Estimates for ideal, clean interfaces

PtCoO<sub>2</sub>(0001) (R-3m) on top of Nb<sub>3</sub>Al<sub>2</sub>C(100) (P4<sub>1</sub>32) was studied in ML-estimated r2SCAN+rVV10, where its work of separation W<sub>sep</sub> equals 5.99 J m-2.
Within ML-estimated r2SCAN+rVV10, Ibam SiSe2(110) on P63/mmc YCuO2(11-22) is found to have a work of separation W<sub>sep</sub> of 0.53 J m-2.
Within ML-estimated r2SCAN+rVV10, Co<sub>2</sub>MnSn(111) (Fm-3m) on top of Ca<sub>2</sub>PI(0001) (R-3m) (remark: this method failed a lab check: work of separation) is found to have a work of separation W<sub>sep</sub> of 0.81 J m-2.
TaSe<sub>3</sub>(001) (P2<sub>1</sub>/m) on top of CaSb<sub>2</sub>O<sub>6</sub>(10-11) (P-31m) was studied in ML-estimated r2SCAN+rVV10 (remark: this method failed a lab check: work of separation), where its work of separation W<sub>sep</sub> equals 0.61 J m-2.
Fm-3m Au(111) on F-43m ZnTe(100) was studied in ML-estimated r2SCAN+rVV10 (remark: this method failed a lab check: work of separation), where its work of separation W<sub>sep</sub> equals 0.98 J m-2.
Within ML-estimated r2SCAN+rVV10, Os(0001) (P6<sub>3</sub>/mmc) on top of WN(10-10) (P-6m2) is found to have a work of separation W<sub>sep</sub> of 3.15 J m-2.
Within ML-estimated r2SCAN+rVV10, CuAu(001) (P4/mmm) on top of AlInAs<sub>2</sub>(100) (P-4m2) [zincblende (110)] (remark: this method failed a lab check: work of separation) is found to have a work of separation W<sub>sep</sub> of 2.11 J m-2.
Within ML-estimated r2SCAN+rVV10, RhSi(100) (P2<sub>1</sub>3) on top of TiRu(100) (Pm-3m) is found to have a work of separation W<sub>sep</sub> of 4.27 J m-2.